- interface between Y and a-HfSiO<sub>4</sub>, with 7 O/nm² at the interface: ML-DFT (r2SCAN) (remark: a learned potential made the glass; this method failed a lab check) effective metal work function 3.7 eV
- β-Al<sub>1.5</sub>In<sub>0.25</sub>Ga<sub>0.25</sub>O<sub>3</sub>/β-AlGaO<sub>3</sub> heterojunction, strained to β-Al<sub>1.5</sub>Ga<sub>0.5</sub>O<sub>3</sub> (010): an ML model of a dielectric-dependent hybrid+SOC (remark: this method failed a lab check) conduction band offset ΔE<sub>c</sub> (positive if lower in β-Al<sub>1.5</sub>In<sub>0.25</sub>Ga<sub>0.25</sub>O<sub>3</sub>) 0.2 eV